Machine-learning estimates, not calculations

Fm-3m Ir(111) on C2/m In2Ge2O7(110); surrogate r²SCAN+rVV10 (remark: this method failed a lab check: work of separation); interfacial work of separation 1.56 J/m2
TaRu (110) with a Ta2C (0001) overlayer; surrogate r²SCAN+rVV10; interfacial work of separation 5.63 J/m2
film of Sr (001) on BaO-terminated cubic perovskite-type BaTiO3 (001); surrogate r²SCAN+rVV10 (remark: this method failed a lab check: a work of adhesion's change between two substrates); interfacial work of separation 0.42 J/m2
Mo2C (101) with a MnBi (10-10) overlayer; surrogate r²SCAN+rVV10; interfacial work of separation 2.63 J/m2
Y2C (0001) with a ZrIr3 (111) overlayer; surrogate r²SCAN+rVV10; interfacial work of separation 3.62 J/m2
film of Y (0001) on FeB-type TiSi (001); surrogate r²SCAN+rVV10 (remark: this method has passed no lab check, and failed one on pairs that react); interfacial work of separation 2.77 J/m2
R32 Ni3S2(10-11) on R-3m Ba2NF(0001); surrogate r²SCAN+rVV10 (remark: this method failed a lab check: work of separation); interfacial work of separation 0.76 J/m2
KO (111) with a Na2Se (111) overlayer; surrogate r²SCAN+rVV10; interfacial work of separation 0.65 J/m2
BaAgP (0001) with a ZrTe2 (0001) overlayer; surrogate r²SCAN+rVV10 (remark: this method failed a lab check: work of separation); interfacial work of separation 0.68 J/m2
PdCoO2 (01-15) with a Cu2GeTe3 (010) overlayer; surrogate r²SCAN+rVV10; interfacial work of separation 1.44 J/m2
K2O (111) with a V3B2 (110) overlayer; surrogate r²SCAN+rVV10 (remark: this method failed a lab check: work of separation); interfacial work of separation 1.89 J/m2
Cmcm Nb2B3(010) on Cmce Ga(111); surrogate r²SCAN+rVV10; interfacial work of separation 3.28 J/m2